# Neural-network predictions for materials that may not exist (not first-principles results)

Task: estimate the ML-DFT-r2SCAN result for tetragonal BaSn4 [I4/mmm, no. 139].
Answer: lowest principal unscreened plasma frequency 2.03 eV

Task: estimate the ML-r2SCAN+rVV10 result for hexagonal I3Zr [P63/mcm, no. 193].
Answer: lowest principal unscreened plasma frequency 0.57 eV

Task: estimate the ML-DFT-r2SCAN result for hexagonal Hf6PtW2 [P-62m, no. 189].
Answer: lowest principal unscreened plasma frequency 2.38 eV

Q: What does ML-DFT-r2SCAN give for ZrMo2Sn [Cmcm]?
A: The lowest principal unscreened plasma frequency is 2.10 eV.

Task: estimate the ML-DFT-r2SCAN result for tetragonal Au9Mg2Sn [P4/mmm, no. 123].
Answer: lowest principal unscreened plasma frequency 6.10 eV

Q: What does ML-DFT-r2SCAN give for hexagonal AgZn2 [P-62c, no. 190]?
A: The lowest principal unscreened plasma frequency is 7.26 eV.

Q: What does ML-DFT-r2SCAN give for trigonal Ag3BaLa2Pd6Ti8 [P-3m1, no. 164]?
A: The lowest principal unscreened plasma frequency is 1.25 eV.

Task: estimate the ML-DFT-r2SCAN result for CaHf4In4Pd7 [P4/mmm].
Answer: lowest principal unscreened plasma frequency 2.53 eV